{"compound": "Be49C17N10", "space_group": "F-43m", "system": "neutral N vacancy, N-rich", "method": "ML-r2SCAN meta-GGA", "formation enthalpy [eV]": 5.47}
{"compound": "SiGe (75% Ge)/SiGe (21.875% Ge) interface on GaAs(110)", "method": "ML-HSE06 with spin–orbit coupling", "remark": "this method failed a lab check", "electron barrier from Si0.25Ge0.75 into Si0.78125Ge0.21875 [eV]": -0.31}
{"compound": "GaAsSb (75% Sb)/InGaP (68.75% In) interface on GaAs(110)", "method": "ML-HSE06 with spin–orbit coupling", "remark": "this method failed a lab check", "hole barrier from GaAs0.25Sb0.75 into In0.6875Ga0.3125P [eV]": 1.27}
{"compound": "La0.5Bi0.5Sc0.5In0.5O3/La0.5Bi0.5GaO3 interface on BaSn0.25Ti0.75O3(001)", "method": "an ML model of a dielectric-dependent hybrid with spin–orbit coupling", "remark": "this method failed a lab check", "electron barrier from La0.5Bi0.5Sc0.5In0.5O3 into La0.5Bi0.5GaO3 [eV]": -0.08}